| formula | space group | system | method | four-phonon share of heat-carrying phonon scattering in per cent |
|---|---|---|---|---|
| monoclinic Tm$_2$NiB$_8$O$_{16}$ | No. 14 | 300 K | ML-r2SCAN | 4.77 |
| ZnIn2Te3Se | P1 | at 300 K | ML-r2SCAN+rVV10 | 10.3 |
| trigonal LaMoN$_3$ | No. 159 | 300 K | ML-r2SCAN | 5.02 |
| trigonal BaNi$_2$F$_6$ | No. 162 | 300 K | ML-r2SCAN+U | 11.7 |
| CaMg2MnSe4 | I4/mmm | at 300 K | ML-r2SCAN | 23.7 |
| orthorhombic ordered ZnTe$_{0.5}$S$_{0.5}$ | No. 29 | 300 K | ML-r2SCAN+rVV10 | 13.2 |
| triclinic ZnB2SeS3 | P1 | at 300 kelvin | ML-r2SCAN | 3.55 |
| tetragonal ZnNiTiO$_4$ | No. 91 | 300 K | ML-r2SCAN+U | 5.60 |
| triclinic Ba$_2$Mg$_7$F$_{18}$ | No. 2 | 300 K | ML-r2SCAN | 7.5 |
| orthorhombic SiP$_2$ | No. 62 | 300 K | ML-r2SCAN+rVV10 | 5.63 |
| cubic Sr$_6$PtO$_8$ | No. 225 | 300 K | ML-r2SCAN | 5.25 |
| K2Na6Gd16Cu16Se9S27 | C2/m | at 300 K | ML-r2SCAN | 14.9 |
| Sr3CaSiGe | P21 | at 300 K | ML-r2SCAN | 8.2 |
| CuPN2 | I-42d | at 300 K | ML-r2SCAN | 12.8 |
| monoclinic K$_2$CrF$_8$ | No. 12 | 300 K | ML-r2SCAN | 26.4 |
| monoclinic GeSi$_8$As$_7$ | No. 10 | 300 K | ML-r2SCAN+rVV10 | 7.0 |
| monoclinic Cu$_2$CdSiTe$_2$S$_2$ | No. 5 | 300 K | ML-r2SCAN | 14.0 |
| monoclinic Mg$_2$Si$_5$N$_8$ | No. 9 | 300 K | ML-r2SCAN | 8.2 |
| Ba3InCl3F6 | P63/m | at 300 K | ML-r2SCAN | 8.1 |
| HgZn3S4 | Pmn21 | at 300 K | ML-r2SCAN+rVV10 | 22.2 |
| tetragonal RaNdCuO$_2$(BO$_3$) | No. 100 | 300 K | ML-r2SCAN | 9.4 |
| orthorhombic Li$_2$PtHfO$_4$ | No. 31 | 300 K | ML-r2SCAN | 8.0 |
| Ti3Mn3Fe4Co8O24 | F-43m | at 300 K | ML-r2SCAN+U | 4.06 |
| orthorhombic CeSBr | No. 61 | 300 K | ML-r2SCAN+rVV10 | 9.0 |
| PbSc4O7 | Pmn21 | at 300 K | ML-r2SCAN | 12.9 |
| YGaO3 | P-1 | at 300 K | ML-r2SCAN | 8.0 |
| tetragonal Ca$_4$Si$_5$P$_8$ | No. 115 | 300 K | ML-r2SCAN | 9.6 |
| triclinic Sm$_9$VMo$_2$O$_{21}$ | No. 2 | 300 K | ML-r2SCAN | 6.3 |
| tetragonal BaCaCe2O5 | P4/mmm | at 300 kelvin | ML-r2SCAN+U | 16.6 |
| Cu2MoO4 | P-1 | at 300 K | ML-r2SCAN | 20.5 |
| tetragonal ZnInAsS | No. 125 | 300 K | ML-r2SCAN+rVV10 | 19.6 |
| cubic Pb$_2$AlTaO$_6$ | No. 225 | 300 K | ML-r2SCAN | 18.2 |